Rough figures, taken from calculations and perturbed at random.

Our approximate r²SCAN estimate of the solute segregation energy ΔE_seg referenced to a bulk-like site in Si for the Si0.5Ge0.5/Si(111) heterojunction with Pb on an interfacial Ge or Si site (1.95×10¹⁴ atoms/cm²) (remark: the alloy is an ordered stand-in) is about -0.04 eV.
Q: What is the approximate HSE E(solute at interface) − E(solute in bulk Si0.75Ge0.25) for F as an interstitial at the interface of Si0.75Ge0.25 on Si(110) (1.19×10¹⁴ per cm²) (remark: the alloy is an ordered stand-in)? A: about 0.00 eV.
In the approximate HSE description of substitutional Bi on the As site at the AlAs/GaAs(001) interface (1.56×10¹⁴ atoms/cm²), the E(solute at interface) − E(solute in bulk AlAs) is -0.30 eV.
In the case of F_i at the In0.5Ga0.5P/GaAs(001) heterointerface (1.56×10¹⁴ atoms/cm²), the E(solute at interface) − E(solute in bulk GaAs) from approximate HSE is about -0.23 eV.
In the case of the Si0.5Ge0.5/Si(110) heterojunction with B on an interfacial Ge or Si site (1.19×10¹⁴ atoms/cm²) (remark: the alloy is an ordered stand-in), the E(solute at interface) − E(solute in bulk Si0.5Ge0.5) from approximate HSE is about 0.05 eV.
For reference, the approximate r²SCAN E(solute at interface) − E(solute in bulk In0.25Ga0.75As) for substitutional S on the As site at the In0.25Ga0.75As/GaAs(001) interface (0.78×10¹⁴ atoms/cm²) is about 0.1 eV.
Turning to substitutional Te on the P site at the In0.5Al0.5P/In0.5Ga0.5P(001) interface (1.55×10¹⁴ atoms/cm²), the approximate HSE E(solute at interface) − E(solute in bulk In0.5Ga0.5P) amounts to about 0.02 eV.
Result for the Ge/Si(001) heterojunction with Sn on an interfacial Ge or Si site (0.84×10¹⁴ atoms/cm²), approximate r²SCAN level, solute segregation energy ΔE_seg referenced to a bulk-like site in Si: -0.04 eV.
